Estimated by a model fitted to DFT

crystal & space group & system & method & remark & result \\
\hline
zinc-blende GaAs & F-43m & vacancy of Ga next to interstitial Na & ML-estimated HSE06 hybrid DFT & shallow levels aren't counted & (-/0) thermodynamic transition level above the valence band edge 0.1 eV \\
bixbyite In2O3 & Ia-3 & I on O's site next to Zn on In's site & ML-predicted HSE06 hybrid DFT & shallow levels aren't counted & (0/2+) thermodynamic transition level above the valence band edge 1.08 eV \\
monoclinic ZrHfO₄ & Pc & complex formed by boron incorporated on the hafnium sublattice and the hafnium vacancy (B_Hf–V_Hf), ordered alloy & ML-predicted HSE06 hybrid DFT & shallow levels aren't counted & (3-/2-) thermodynamic transition level above the valence band edge 1.88 eV \\
InP & - & complex formed by titanium incorporated on the indium sublattice and the indium vacancy (Ti_In–V_In) & ML-predicted HSE06 hybrid DFT & shallow levels aren't counted & (0/+) thermodynamic transition level above the valence band edge 0.24 eV \\
zinc blende SiGe & - & complex formed by zinc incorporated on the germanium sublattice and the silicon vacancy (Zn_Ge–V_Si), ordered alloy & ML-predicted HSE06 hybrid DFT & shallow levels aren't counted & (3-/2-) thermodynamic transition level above the valence band edge 1.05 eV \\
α-Al2O3 & R-3c & Br on O's site next to Fe on Al's site & ML-estimated HSE06 hybrid DFT & shallow levels aren't counted & (2+/3+) thermodynamic transition level above the valence band edge 0 eV \\
h-BN & - & complex formed by aluminum incorporated on the boron sublattice and yttrium incorporated on the boron sublattice (Al_B–Y_B) & ML-HSE06 hybrid DFT & shallow levels aren't counted & (0/+) thermodynamic transition level above the valence band edge 1.25 eV \\
monoclinic HfO₂ & - & complex formed by cadmium incorporated on the hafnium sublattice and tellurium incorporated on the oxygen sublattice (Cd_Hf–Te_O) & ML-HSE06 hybrid DFT & shallow levels aren't counted & (0/2+) thermodynamic transition level above the valence band edge 1.95 eV \\
fluorite CaF₂ & - & complex formed by indium incorporated on the calcium sublattice and titanium incorporated on the calcium sublattice (In_Ca–Ti_Ca) & estimated HSE06 hybrid DFT & shallow levels aren't counted & (-/0) thermodynamic transition level above the valence band edge 7.64 eV \\
InGaZnO4 & P2/m & P on Zn's site next to interstitial O, an ordered alloy & ML-HSE06 hybrid DFT & shallow levels aren't counted & (+/3+) thermodynamic transition level above the valence band edge 1.3 eV \\
2H-WS₂ & P6₃/mmc & complex formed by molybdenum incorporated on the tungsten sublattice and vanadium at an interstitial site & ML-estimated HSE06 hybrid DFT & shallow levels aren't counted & (+/2+) thermodynamic transition level above the valence band edge 0.64 eV \\
cubic Sc₂O₃ & - & complex formed by nitrogen incorporated on the oxygen sublattice and phosphorus incorporated on the scandium sublattice (N_O–P_Sc) & ML-estimated HSE06 hybrid DFT & shallow levels aren't counted & (+/3+) thermodynamic transition level above the valence band edge 1.53 eV \\
GaN & - & complex formed by lanthanum incorporated on the gallium sublattice and nickel at an interstitial site (La_Ga–Niᵢ) & ML-predicted HSE06 hybrid DFT & shallow levels aren't counted & (0/+) thermodynamic transition level above the valence band edge 1.89 eV \\
ceria (CeO2) & Fm-3m & Sn on Ce's site next to interstitial Cu & ML-HSE06 hybrid DFT & shallow levels aren't counted & (+/2+) thermodynamic transition level above the valence band edge 1.9 eV \\
MgO & - & complex formed by sodium incorporated on the magnesium sublattice and nickel incorporated on the magnesium sublattice (Na_Mg–Ni_Mg) & surrogate HSE06 hybrid DFT & shallow levels aren't counted & (2-/-) thermodynamic transition level above the valence band edge 5.72 eV \\
cubic ZnS & - & complex formed by silver incorporated on the zinc sublattice and lithium incorporated on the zinc sublattice (Ag_Zn–Li_Zn) & ML-HSE06 hybrid DFT & shallow levels aren't counted & (2-/-) thermodynamic transition level above the valence band edge 1.18 eV \\
AlN & - & complex formed by carbon incorporated on the aluminum sublattice and iron incorporated on the aluminum sublattice (C_Al–Fe_Al) & ML-estimated HSE06 hybrid DFT & shallow levels aren't counted & (3-/2-) thermodynamic transition level above the valence band edge 5.34 eV \\
α-quartz SiO₂ & P3₂21 & complex formed by magnesium incorporated on the silicon sublattice and the silicon vacancy (Mg_Si–V_Si) & ML-predicted HSE06 hybrid DFT & shallow levels aren't counted & (2-/-) thermodynamic transition level above the valence band edge 3.7 eV \\
beta-Ga₂O₃ & - & complex formed by cadmium incorporated on the gallium sublattice and nitrogen incorporated on the oxygen sublattice (Cd_Ga–N_O) & ML-predicted HSE06 hybrid DFT & shallow levels aren't counted & (+/2+) thermodynamic transition level above the valence band edge 1.4 eV \\
GaP & - & complex formed by beryllium at an interstitial site and copper at an interstitial site (Beᵢ–Cuᵢ) & ML-HSE06 hybrid DFT & shallow levels aren't counted & (+/3+) thermodynamic transition level above the valence band edge 0.67 eV \\
2H-MoS₂ & P6₃/mmc & complex formed by indium incorporated on the molybdenum sublattice and lithium at an interstitial site (In_Mo–Liᵢ) & ML-predicted HSE06 hybrid DFT & shallow levels aren't counted & (-/0) thermodynamic transition level above the valence band edge 0.12 eV \\
diamond (C) & - & complex formed by a substitutional zinc impurity and a carbon interstitial (Zn_C–Cᵢ) & estimated HSE06 hybrid DFT & shallow levels aren't counted & (2-/-) thermodynamic transition level above the valence band edge 4.18 eV \\
monoclinic ZrO₂ & - & complex formed by arsenic incorporated on the zirconium sublattice and potassium incorporated on the zirconium sublattice (As_Zr–K_Zr) & estimated HSE06 hybrid DFT & shallow levels aren't counted & (2-/0) thermodynamic transition level above the valence band edge 1.73 eV \\
4H-SiC & - & complex formed by palladium incorporated on the carbon sublattice and a silicon-on-carbon antisite defect (Pd_C–Si_C) & ML-HSE06 hybrid DFT & shallow levels aren't counted & (+/2+) thermodynamic transition level above the valence band edge 0.77 eV \\
rhombohedral AlLaO₃ & - & complex formed by carbon incorporated on the oxygen sublattice and tin incorporated on the lanthanum sublattice (C_O–Sn_La) & ML-estimated HSE06 hybrid DFT & shallow levels aren't counted & (5+/7+) thermodynamic transition level above the valence band edge 1.34 eV \\
diamond cubic Si & Fd-3m & interstitial O next to interstitial vanadium (V, which isn't a vacancy) & ML-HSE06 hybrid DFT & shallow levels aren't counted & (0/+) thermodynamic transition level above the valence band edge 1.1 eV \\
zinc-blende GaSb & F-43m & Ge on Ga's site next to a vacancy of Sb & surrogate HSE06 hybrid DFT & shallow levels aren't counted & (0/2+) thermodynamic transition level above the valence band edge 0.17 eV \\
beta-Si3N4 & P63/m & Ca on Si's site next to interstitial C & ML-estimated HSE06 hybrid DFT & shallow levels aren't counted & (2-/-) thermodynamic transition level above the valence band edge 3.48 eV \\
HfSiO4 & I41/amd & La on Hf's site next to Mo on Hf's site & estimated HSE06 hybrid DFT & shallow levels aren't counted & (3-/2-) thermodynamic transition level above the valence band edge 6.64 eV \\
rutile TiO₂ & - & complex formed by fluorine incorporated on the oxygen sublattice and manganese at an interstitial site (F_O–Mnᵢ) & surrogate HSE06 hybrid DFT & shallow levels aren't counted & (0/+) thermodynamic transition level above the valence band edge 3.03 eV \\
cubic BAs & F-43m & Ag on B's site next to Ga on B's site & ML-predicted HSE06 hybrid DFT & shallow levels aren't counted & (-/0) thermodynamic transition level above the valence band edge 0.75 eV \\
Ge & - & complex formed by a substitutional tellurium impurity and a single vacancy (Te_Ge–V_Ge) & estimated HSE06 hybrid DFT & shallow levels aren't counted & (0/+) thermodynamic transition level above the valence band edge 0.02 eV \\